Wherever a method is named below, the value is a machine-learned estimate of what it would give, not a calculation or measurement. Some random noise has been added.

Checked the ML-estimated r2SCAN interfacial segregation energy (energy at the preferred interface site, taking the semiconductor interior as zero) for the Mo (bcc)/Si(001) interface with vanadium at an interstitial site (remark: an idealized interface) and got -2.13 eV.
According to ML-estimated r2SCAN, the segregation energy (negative when the best interface site is more stable than a site inside the semiconductor) for an interstitial Au atom located at the Si(110)/Yb boundary (remark: an idealized interface) equals about -3.54 eV.
ML-estimated r2SCAN segregation energy (best interface site versus semiconductor bulk, negative values favour pile-up) for Zn at a site normally held by Si sitting between the Ru film and the Si(110) surface (remark: an idealized interface): -2.0 eV.
Within ML-estimated r2SCAN, the bulk-to-interface transfer energy (dopant energy at the best interface site minus that in the semiconductor) for Ga occupying one Si site at the boundary between SiGe(001) and a film of Ca (remark: an idealized interface) comes to -0.9 eV.
Property: bulk-to-interface segregation energy; system: the C-on-Ge substitution in the interfacial region of amorphous La2O3/Ge(001) (remark: an idealized interface; a learned potential made the glass); ML-estimated r2SCAN value: -1.3 eV.
In this work, the minimum segregation energy (interface minus semiconductor interior, at the most favourable site) for an interstitial O atom located at the SiGe(001)/NiAs boundary (remark: an idealized interface) at the ML-estimated r2SCAN level is about -1.06 eV.
Based on ML-estimated r2SCAN, the segregation energy (minimum dopant energy over interface sites minus its energy within the semiconductor) for the Nb (bcc)/SiGe(001) interface with the Co interstitial (remark: an idealized interface) is estimated at -2.8 eV.
If ML-estimated r2SCAN is used for substitutional Ga on the Ge site at the Ge(110) face beneath a layer of ZrPt3 (relaxed from COD 1522858) (remark: an idealized interface), the resulting segregation energy (minimum dopant energy over interface sites minus its energy within the semiconductor) is about -0.6 eV.
When the N_Si substitutional defect at the plane of contact between Ba (bcc) and Si(001) (remark: an idealized interface) is treated with ML-estimated r2SCAN, the bulk-to-interface segregation energy is -1.9 eV.
With the ML-estimated r2SCAN functional, the best-site segregation energy (interface minus semiconductor interior) for an interface between Ta2AlC and Si(001) containing an interstitial Cu atom (remark: an idealized interface) works out to -1.83 eV.
For the best-site segregation energy (interface minus semiconductor interior) of the H_i defect at the buried interface of Co-covered Si(001) (remark: an idealized interface), ML-estimated r2SCAN yields -1.0 eV.
Using ML-estimated r2SCAN, we find that the segregation energy (negative when the best interface site is more stable than a site inside the semiconductor) for a substitutional Te atom placed at the La3In-on-Si(001) interface (remark: an idealized interface) is about -3.0 eV.
